Approximate values from a learned model (not first-principles results)

At the ML-r2SCAN meta-GGA level, SrMgBe2O4 (space group P-3m1) (at 300 K) shows a κ_L of 9.7 W/mK.

According to ML-r2SCAN+rVV10, rhombohedral GePbI4 (space group R-3m, No. 166) (T = 300 K) has a κ_L of 0.70 W/mK.

At the ML-r2SCAN+rVV10 level, tetragonal Be4MnSe5 (space group I-4, No. 82) (T = 300 K) shows a κ_L of 31.8 W/mK.

At the ML-r2SCAN meta-GGA level, rhombohedral sodium niobate (space group R3c, No. 161) (T = 300 K) shows a κ_L of 4.0 W/mK.

According to ML-r2SCAN meta-GGA, trigonal SrZn2N2 (space group P-3m1, No. 164) (T = 300 K) has a κ_L of 8.5 W/mK.

According to ML-r2SCAN+U, monoclinic CaHgW2O8 (space group C2, No. 5) (T = 300 K) has a κ_L of 2.15 W/mK.

At the ML-r2SCAN+rVV10 level, Ra3TiTe5 (space group I4/mcm) (at 300 K) shows a κ_L of 0.53 W/mK.

At the ML-r2SCAN+rVV10 level, K7RbBr2O3 (space group P1) (at 300 K) shows a κ_L of 0.65 W/mK.

According to ML-r2SCAN+rVV10, hexagonal CsYTe2 (space group P6_3/mmc, No. 194) (T = 300 K) has a κ_L of 2.31 W/mK.

According to ML-r2SCAN+U, triclinic Ni4Nb2O9 (space group P-1, No. 2) (T = 300 K) has a κ_L of 6.4 W/mK.

According to ML-r2SCAN+rVV10, monoclinic SrBi2S4 (space group C2/m, No. 12) (T = 300 K) has a κ_L of 1.72 W/mK.

At the ML-r2SCAN meta-GGA level, orthorhombic Li3AlAs2 (space group Ibam, No. 72) (T = 300 K) shows a κ_L of 2.36 W/mK.